Machine-learning estimates, not calculations

## PtCoO₂(0001) covered by YNi₂(111)
ML-estimated r2SCAN+rVV10 results
interfacial work of separation: 5.5 J m-2

## AlF₃(0001) covered by HoRh(111)
ML-estimated r2SCAN+rVV10 results
remark: this method failed a lab check: work of separation
interfacial work of separation: 1.73 J m-2